Machine-learning estimates, not calculations

Within ML-r2SCAN, La interstitial, q = +3 in zinc-blende GaSb is found to have an activation energy for migration of 1.33 eV. Within ML-predicted r2SCAN, the +2 state of interstitially diffusing Ca in LaAlO3 (rhombohedral) is found to have a hopping barrier for long-range diffusion of 1.52 eV. Within estimated HSE06, Bi at a site normally held by C paired with Si on the C sublattice at nearest-neighbour distance in C [Fd-3m] is found to have a binding energy at E_F = the valence band's top of -1.61 eV. Within ML-HSE06, a Se_O substitution next to substitutional Si on the Al sublattice in theta-Al2O3 is found to have a binding energy for all-neutral constituents of 0.52 eV. Within ML-HSE06, the Ni interstitial directly beside the P_O substitutional defect in zircon-type HfSiO4 is found to have a pair binding energy (P_O(+5) + Ni_i(+2) → P_O–Ni_i(+7)) of -1.93 eV. The V_O-Fe_i complex in bixbyite In2O3 was studied in ML-HSE06 (remark: shallow levels aren't counted), where its transition level above valence band (+5/+4) equals 0.24 eV. One Fe atom in place of a host Si atom with a vacancy left by a missing Si atom as its nearest neighbour in zircon (ZrSiO4) was studied in ML-estimated HSE06 (remark: shallow levels aren't counted), where its ε(-2/-4) referenced to the valence band edge equals 3.3 eV. Within surrogate HSE06, Be on Sc's site next to interstitial Sc in bixbyite Sc2O3 is found to have a defect-pair binding energy for Be_Sc(-1) + Sc_i(0) → Be_Sc–Sc_i(-1) of 1.65 eV. Within estimated HSE06, the -1 state of interstitial F in anatase TiO2 is found to have a rate-limiting migration barrier of 0.56 eV. A Cu interstitial beside an O vacancy in fluorite CeO2 was studied in ML-estimated HSE06, where its pair binding energy (v_O(+2) + Cu_i(+1) → v_O–Cu_i(+3)) equals 0.31 eV. Within surrogate HSE06, migration of interstitial chromium in Si [Fd-3m] (diamond-cubic, charge +1) is found to have an activation energy for migration of 0.79 eV. S on the N sublattice immediately neighbouring Na on the Al sublattice in wurtzite AlN was studied in estimated HSE06, where its pair binding energy (Na_Al(-1) + S_N(+1) → Na_Al–S_N(0)) equals 1.06 eV.